compound & theory & remark & density [g/cm³] \\
\hline
amorphous Hf77Al13Cu10 oxide & ML-r2SCAN+rVV10 & a learned potential made the glass & 8.68 \\
non-crystalline Al$_{0.41}$Hf$_{0.38}$Ta$_{0.12}$Sc$_{0.09}$O$_{1.81}$ & ML-r2SCAN+rVV10 & a learned potential made the glass & 6.72 \\
non-crystalline Te$_{0.86}$Ba$_{0.14}$O$_{1.86}$ & ML-r2SCAN+rVV10 & a learned potential made the glass & 5.52 \\
amorphous Ta59W27B14 & ML-r2SCAN & a learned potential made the glass & 16.08 \\
non-crystalline SiZrO$_x$N$_y$ (Si:Zr = 93:7, O:N = 26:74) & ML-r2SCAN+rVV10 & a learned potential made the glass & 3.13 \\
non-crystalline NbZrYO$_x$N$_y$ (Nb:Zr:Y = 50:28:22, O:N = 60:40) & ML-r2SCAN+rVV10 & a learned potential made the glass & 5.42 \\
a-Al$_{46}$W$_{43}$Zr$_{11}$ & ML-r2SCAN & a learned potential made the glass & 10.16 \\
non-crystalline Si$_{0.65}$La$_{0.27}$Al$_{0.08}$O$_{1.825}$ & ML-r2SCAN+rVV10 & a learned potential made the glass & 3.62 \\
non-crystalline Ti$_{0.91}$Sc$_{0.09}$O$_{1.955}$ & ML-r2SCAN+rVV10 & a learned potential made the glass & 3.93 \\
a-Ni$_{83}$Si$_4$W$_{13}$ & ML-r2SCAN & a learned potential made the glass & 10.86 \\
non-crystalline Zr$_{0.69}$La$_{0.26}$Y$_{0.05}$O$_{1.845}$ & ML-r2SCAN+rVV10 & a learned potential made the glass & 5.69 \\
non-crystalline As$_{58}$Sb$_{25}$Te$_{17}$ & ML-r2SCAN+rVV10 & a learned potential made the glass & 5.52 \\
non-crystalline Ga$_{0.58}$La$_{0.38}$In$_{0.04}$O$_{1.5}$ & ML-r2SCAN+rVV10 & a learned potential made the glass & 5.69 \\
amorphous Ga49Zn32In19 oxide & ML-r2SCAN+rVV10 & a learned potential made the glass & 5.66 \\
non-crystalline Ag$_{62}$La$_{20}$Se$_{18}$ & ML-r2SCAN+rVV10 & a learned potential made the glass & 7.92 \\
amorphous Ca74La15Hf11 oxide & ML-r2SCAN+rVV10 & a learned potential made the glass & 4.30 \\
melt-quenched amorphous (SiO$_{2}$)$_{0.71}$(B$_{2}$O$_{3}$)$_{0.265}$(K$_{2}$O)$_{0.026}$ & ML-r2SCAN+rVV10 & a learned potential made the glass & 2.07 \\
non-crystalline Ge$_{12}$Sb$_{28}$Se$_{60}$ & ML-r2SCAN+rVV10 & a learned potential made the glass & 4.89 \\
non-crystalline Ge$_{17}$Se$_{17}$Te$_{66}$ & ML-r2SCAN+rVV10 & a learned potential made the glass & 5.25 \\
amorphous Ta52S48 oxide & ML-r2SCAN+rVV10 & a learned potential made the glass & 5.20 \\
non-crystalline As$_{37}$Ge$_{29}$S$_{34}$ & ML-r2SCAN+rVV10 & a learned potential made the glass & 3.94 \\
amorphous Hf39Ta38Nb23 oxide & ML-r2SCAN+rVV10 & a learned potential made the glass & 7.40 \\
non-crystalline Sc$_{0.47}$W$_{0.32}$La$_{0.21}$O$_{1.98}$ & ML-r2SCAN+rVV10 & a learned potential made the glass & 5.62 \\
amorphous Ir53Ge38Mg9 oxide & ML-r2SCAN+rVV10 & a learned potential made the glass & 6.45 \\
a-B$_{23}$Co$_{14}$W$_{63}$ & ML-r2SCAN & a learned potential made the glass & 16.14 \\
non-crystalline Ge$_9$Sb$_{33}$Si$_{15}$Te$_{43}$ & ML-r2SCAN+rVV10 & a learned potential made the glass & 5.31 \\
non-crystalline Se$_{68}$Sn$_{24}$Te$_8$ & ML-r2SCAN+rVV10 & a learned potential made the glass & 4.86 \\
non-crystalline B$_{66}$N$_{15}$P$_{19}$ & ML-r2SCAN & a learned potential made the glass & 4.02 \\
non-crystalline La$_{0.78}$Zr$_{0.13}$Hf$_{0.09}$O$_{1.61}$ & ML-r2SCAN+rVV10 & a learned potential made the glass & 6.42 \\
non-crystalline B$_{0.73}$Zn$_{0.27}$O$_{1.365}$ & ML-r2SCAN+rVV10 & a learned potential made the glass & 2.90 \\
non-crystalline Ca$_{0.52}$Zn$_{0.38}$Ga$_{0.1}$O$_{1.05}$ & ML-r2SCAN+rVV10 & a learned potential made the glass & 4.08 \\
non-crystalline Zr$_{0.74}$Sr$_{0.26}$O$_{1.74}$ & ML-r2SCAN+rVV10 & a learned potential made the glass & 5.12 \\